Crystal & Symmetry & Case & Functional & Result \\
\hline
Cs$_3$Li$_3$Bi$_2$O$_8$ & P1 & 300 K & ML-r²SCAN & isotopically pure lattice thermal conductivity 0.8 W/(m K) \\
Sr$_2$CdUO$_6$ & P2$_1$/c & - & ML-r²SCAN & mean lattice thermal conductivity with one isotope of each element at 300 K by the Boltzmann equation in r2SCAN 2.6 W/(m K) \\
MgZnInAu3Se4O4 & C2/c & at 300 K & ML-r²SCAN & isotopically pure lattice thermal conductivity 3.0 W/(m K) \\
Tl$_2$ZnCoF$_8$ & P3$_1$21 & 300 K & ML-r²SCAN & isotopically pure lattice thermal conductivity 0.7 W/(m K) \\